At the ML model of a dielectric-dependent hybrid + SOC level, β-Ga2O3/β-In0.5Ga1.5O3 on β-Al1.5In0.5O3(−201) (remark: this method failed a lab check) shows a conduction band lineup (β-In0.5Ga1.5O3 measured from β-Ga2O3) of -0.1 eV.

At the ML model of a dielectric-dependent hybrid + SOC level, the BaZr0.5Sn0.5O3/strontium zirconate heterojunction, pseudomorphic on Sr0.5Pb0.5SnO3(001) (remark: this method failed a lab check) shows a conduction band lineup (SrZrO3 measured from BaZr0.5Sn0.5O3) of -0.7 eV.

According to an ML model of a dielectric-dependent hybrid + SOC, the sodium antimonate/KTa0.25Nb0.75O3 heterojunction, pseudomorphic on BiAl0.5Lu0.5O3(001) (remark: this method failed a lab check) has a conduction band lineup (KTa0.25Nb0.75O3 measured from NaSbO3) of 0.4 eV.

At the ML model of a dielectric-dependent hybrid + SOC level, KTaO3/SrSn0.75Ti0.25O3 on LaGaO3(001) (remark: this method failed a lab check) shows a conduction band lineup (SrSn0.75Ti0.25O3 measured from KTaO3) of 1.5 eV.

At the ML model of a dielectric-dependent hybrid + SOC level, the AgTa0.25Sb0.75O3/potassium tantalate heterojunction, pseudomorphic on BiSc0.75In0.25O3(001) (remark: this method failed a lab check) shows a conduction band lineup (KTaO3 measured from AgTa0.25Sb0.75O3) of 1.1 eV.

According to an ML model of a dielectric-dependent hybrid + SOC, the Ca0.5Pb0.5ZrO3/lanthanum scandate heterojunction, pseudomorphic on SrTiO3(001) (remark: this method failed a lab check) has a conduction band lineup (LaScO3 measured from Ca0.5Pb0.5ZrO3) of 0.8 eV.

According to an ML model of a dielectric-dependent hybrid + SOC, CaZrO3/KNbO3 on KTa0.5Nb0.5O3(001) (remark: this method failed a lab check) has a conduction band lineup (KNbO3 measured from CaZrO3) of -2.8 eV.

According to an ML model of a dielectric-dependent hybrid + SOC, the lead hafnate/calcium hafnate heterojunction, pseudomorphic on LaAl0.75Sc0.25O3(001) (remark: this method failed a lab check) has a conduction band lineup (CaHfO3 measured from PbHfO3) of 2.4 eV.